{"compound": "Mg8NiGe2", "space_group": "C2/m", "method": "ML-r2SCAN", "visible transmittance T_vis at a film thickness of 10 nm [%]": 12.6}
{"compound": "SnRaGe3O9", "space_group": "#188", "method": "ML-r2SCAN", "longitudinal d_max [pC/N]": 0.6}
{"compound": "Ba4As2Te", "space_group": "#122", "method": "ML-r2SCAN+rVV10 and r2SCAN", "magnitude of the hydrostatic piezoelectric strain constant [pC/N]": 0.02}
{"compound": "Cr4V5Y3Ca9O30", "space_group": "#64", "method": "ML-r2SCAN+U", "energy separation to the next conduction band of the same spin [eV]": 0.01}
{"compound": "ZrTiMo", "space_group": "P4/nmm", "method": "ML-r2SCAN", "interband ε_2 at 3 eV": 19.7}
{"compound": "RhHgAgF6", "space_group": "#149", "method": "ML-r2SCAN+U", "C13 [GPa]": 42}
{"compound": "AgYLaCsSeS3", "space_group": "#8", "system": "for T = 300 K", "method": "ML-r2SCAN", "frequency below which phonons contribute 90% of κ_L [cm-1]": 112}
{"compound": "Fe2Zn3SiS8", "space_group": "#4", "system": "for T = 300 K", "method": "ML-r2SCAN", "phonon thermal conductivity parallel to c [W/m-K]": 6.8}